crystal; symmetry; functional; remark; result
tetragonal CoPt(100) covered by hexagonal ThNi2(0001); -; ML-r2SCAN+rVV10; this method failed a lab check; interfacial work of separation 4.79 J/m²
Mn(100) [I4_1/amd] on hexagonal CuI(0001)A; -; ML-r2SCAN+rVV10 with HSE06 band edges; this method failed a lab check; n-type Schottky barrier 1.71 eV
interface between Sc0.8Y0.2O1.5 and 1L WS2; -; ML-r2SCAN with hybrid band edges; "a learned potential made the glass; this method failed a lab check"; conduction-band offset ΔE_c (Sc0.8Y0.2O1.5 minus WS2) 2.66 eV
ZrHf2InK3CsSbO12; P1, triclinic; ML-r²SCAN; -; formation enthalpy -2.64 eV atom⁻¹
cubic Li3NbO4(100) on top of cubic SrTiO3(100); -; ML-r2SCAN+rVV10 with HSE06 band edges; -; valence band step from SrTiO3 to Li3NbO4 -0.61 eV
Ti7P2S2; Imm2, orthorhombic; ML-r²SCAN; -; formation enthalpy -1.21 eV atom⁻¹
Mg2MnNb2O8; C2/c; ML-r2SCAN+U; -; formation enthalpy -2.92 eV atom⁻¹
Al4Na3N5(010) surface; C222, orthorhombic; ML-r²SCAN; -; γ_surf 1.03 J/m²
SnPbK2Cl6(21-31) surface; R3, rhombohedral; ML-r2SCAN+rVV10; -; γ_surf 0.23 J/m²
Al6In4CaO16; C2/m, monoclinic; ML-r²SCAN; -; incompressibility 152 GPa
HfY2K2Se6; C2/m, monoclinic; ML-r2SCAN+rVV10; -; formation enthalpy -1.92 eV atom⁻¹
Ga(010) in contact with YF3(001); -; ML-r2SCAN+rVV10 with HSE06 band edges; -; n-type Schottky barrier 4.17 eV